ML-r2SCAN+rVV10 gives Y and Ge on each other's sites in Y2Ge2Te5 in P-3m1 (charge: 0) an antisite pair formation energy (nearby sites) of 0.00 eV. ML-DFT-r2SCAN predicts that Ir and Mg on each other's sites in MgNi4Ir in F-43m (charge: 0) has an antisite pair formation energy (nearby sites) of 0.88 eV. ML-DFT-r2SCAN predicts that a pair of Rb_Mg and Mg_Rb antisite defects in triclinic Rb2Ba6MgZr2Np3O22 in P-1, No. 2 (charge: 0) has an antisite pair formation energy (nearby sites) of 2.55 eV. ML-DFT-r2SCAN gives a pair of Rh_Sn and Sn_Rh antisite defects in orthorhombic Rh3SnBi in Pnma, No. 62 (charge: 0) an antisite pair formation energy (nearby sites) of 2.16 eV. ML-DFT-r2SCAN gives Cu and Al on each other's sites in BaCu4Al in Cmmm (charge: 0) an antisite pair formation energy (nearby sites) of 0.19 eV. ML-DFT-r2SCAN predicts that a pair of Ca_Sr and Sr_Ca antisite defects in monoclinic CaSr5N6 in C2/m, No. 12 (charge: 0) has an antisite pair formation energy (nearby sites) of 0.04 eV. ML-DFT-r2SCAN gives a pair of Ru_Sb and Sb_Ru antisite defects in monoclinic Sb8IrRu in C2/m, No. 12 (charge: 0) an antisite pair formation energy (nearby sites) of 3.56 eV. ML-DFT-r2SCAN predicts that a pair of Ni_Ca and Ca_Ni antisite defects in tetragonal Ca2NiIn8 in P4/mmm, No. 123 (charge: 0) has an antisite pair formation energy (nearby sites) of 1.92 eV. ML-DFT-r2SCAN gives a pair of Cu_Ta and Ta_Cu antisite defects in tetragonal TaPd2Cu in I4/mmm, No. 139 (charge: 0) an antisite pair formation energy (nearby sites) of 1.32 eV. ML-r2SCAN+rVV10 predicts that a pair of S_Te and Te_S antisite defects in triclinic ordered CaTe0.875S0.125 in P-1, No. 2 (charge: 0) has an antisite pair formation energy (nearby sites) of -0.09 eV. ML-DFT-r2SCAN predicts that a pair of Te_Np and Np_Te antisite defects in hexagonal neptunium monotelluride in P-6m2, No. 187 (charge: 0) has an antisite pair formation energy (nearby sites) of 5.41 eV. ML-r2SCAN+rVV10 gives Bi and Sr on each other's sites in SrBiSe2F in P4/nmm (charge: 0) an antisite pair formation energy (nearby sites) of 1.23 eV. ML-DFT-r2SCAN gives a pair of Au_In and In_Au antisite defects in hexagonal YAuIn in P-62m, No. 189 (charge: 0) an antisite pair formation energy (nearby sites) of 1.00 eV. ML-DFT-r2SCAN predicts that a pair of Os_Pd and Pd_Os antisite defects in cubic Os5Pd9Rh6 in Pm-3m, No. 221 (charge: 0) has an antisite pair formation energy (nearby sites) of -0.04 eV. ML-r2SCAN+U predicts that a pair of Ga_Mn and Mn_Ga antisite defects in brownmillerite Ca2MnGaO5 in Ima2, No. 46 (charge: 0) has an antisite pair formation energy (nearby sites) of 0.98 eV. ML-DFT-r2SCAN gives a pair of Ge_Cu and Cu_Ge antisite defects in triclinic Al4CuGe8 in P1, No. 1 (charge: 0) an antisite pair formation energy (nearby sites) of 0.75 eV. ML-DFT-r2SCAN gives a pair of Ag_Al and Al_Ag antisite defects in rhombohedral silver aluminate in R-3m, No. 166 (charge: 0) an antisite pair formation energy (nearby sites) of 7.73 eV. ML-DFT-r2SCAN gives a pair of Ni_Au and Au_Ni antisite defects in cubic Ni3Au in Pm-3m, No. 221 (charge: 0) an antisite pair formation energy (nearby sites) of 0.07 eV. ML-DFT-r2SCAN predicts that a pair of Mo_Tl and Tl_Mo antisite defects in trigonal CsTlMo2O8 in P-3m1, No. 164 (charge: 0) has an antisite pair formation energy (nearby sites) of 3.65 eV. ML-DFT-r2SCAN predicts that a pair of As_Ba and Ba_As antisite defects in orthorhombic V5As4Ba in Immm, No. 71 (charge: 0) has an antisite pair formation energy (nearby sites) of 5.00 eV. ML-DFT-r2SCAN predicts that a pair of Ga_Sn and Sn_Ga antisite defects in tetragonal La2Pt4GaSn3 in P-4m2, No. 115 (charge: 0) has an antisite pair formation energy (nearby sites) of -0.09 eV. ML-DFT-r2SCAN predicts that the V–Zn exchange defect in tetragonal Sr2VZn7 in P-4m2, No. 115 (charge: 0) has an antisite pair formation energy (nearby sites) of 0.56 eV. ML-r2SCAN+U gives a pair of Sr_Mo and Mo_Sr antisite defects in monoclinic NaSr3MoO6 in C2/c, No. 15 (charge: 0) an antisite pair formation energy (nearby sites) of 3.37 eV. ML-DFT-r2SCAN gives a pair of In_Zr and Zr_In antisite defects in hexagonal Zr2In in P6_3/mmc, No. 194 (charge: 0) an antisite pair formation energy (nearby sites) of 1.33 eV. ML-DFT-r2SCAN gives a pair of Pt_Mo and Mo_Pt antisite defects in monoclinic Ti4MoPt in C2/m, No. 12 (charge: 0) an antisite pair formation energy (nearby sites) of 0.25 eV. ML-DFT-r2SCAN predicts that Pr and Ti on each other's sites in Ti4Pr2N in Fd-3m (charge: 0) has an antisite pair formation energy (nearby sites) of 1.48 eV. ML-DFT-r2SCAN predicts that a pair of As_P and P_As antisite defects in cubic ordered AlP0.125As0.875 in F-43m, No. 216 (charge: 0) has an antisite pair formation energy (nearby sites) of -0.11 eV. ML-DFT-r2SCAN gives In and Ni on each other's sites in NiIn in Pm-3m (charge: 0) an antisite pair formation energy (nearby sites) of 1.80 eV. ML-DFT-r2SCAN gives a pair of Ge_Sr and Sr_Ge antisite defects in orthorhombic strontium orthogermanate in Cmce, No. 64 (charge: 0) an antisite pair formation energy (nearby sites) of 6.20 eV. ML-DFT-r2SCAN predicts that a pair of Sc_Ru and Ru_Sc antisite defects in cubic ScCo4Ru in F-43m, No. 216 (charge: 0) has an antisite pair formation energy (nearby sites) of 0.25 eV. ML-DFT-r2SCAN predicts that a pair of Mg_Y and Y_Mg antisite defects in hexagonal Sr2Mg12Y7 in P-6, No. 174 (charge: 0) has an antisite pair formation energy (nearby sites) of 0.34 eV. ML-DFT-r2SCAN gives V and Ni on each other's sites in VNi3Ga2 in P4/mmm (charge: 0) an antisite pair formation energy (nearby sites) of 0.74 eV.